crystal, space group, functional, plasma frequency [eV]
La2Ag3ZnSi4, P-4m2, ML-DFT (r2SCAN), 3.71
Ba3In3Ni2Ir3, Pm-3m, ML-DFT (r2SCAN), 2.63
La3Co5Zn6, Immm, ML-DFT (r2SCAN), 2.25
Nd3Al2Co4Au6, P6mm, ML-DFT (r2SCAN), 2.13
Mg3Zn4Ga4, Immm, ML-DFT (r2SCAN), 6.27
BaCaAu, I4mm, ML-DFT (r2SCAN), 3.53
Pd4Rh2GaAu, R-3m, ML-DFT (r2SCAN), 4.49
FeRuPdSi, F-43m, ML-DFT (r2SCAN), 5.03
SiAg3, P4/mmm, ML-DFT (r2SCAN), 6.65
Mg5Ga9Se10, P6/mmm, ML-DFT (r2SCAN), 1.94
ScCuC, P42/mmc, ML-DFT (r2SCAN), 2.77
Ta4GaC2S, P-6m2, ML-DFT (r2SCAN), 5.02
CrGaFeNiTe5, P2/m, ML-r²SCAN+rVV10, 1.77
CsThRu4As4, P4/mmm, ML-DFT (r2SCAN), 3.09
Ti2CaGe2, C2/m, ML-DFT (r2SCAN), 1.59
NiTeMg4, P2/m, ML-r²SCAN+rVV10, 3.90
SrAu6Bi2, R-3m, ML-DFT (r2SCAN), 4.12
Pd8AuO2, Cm, ML-DFT (r2SCAN), 2.71
Sc2ZrOs3, Immm, ML-DFT (r2SCAN), 5.66
NbMn12, I-4m2, ML-DFT (r2SCAN), 1.31
IrAgSn4, P4/mmm, ML-DFT (r2SCAN), 4.98
Sc2ZrCo3, P-3m1, ML-DFT (r2SCAN), 4.20
La4SbN2, Cmcm, ML-DFT (r2SCAN), 2.24
VCo2Pt2, Fm-3m, ML-DFT (r2SCAN), 3.99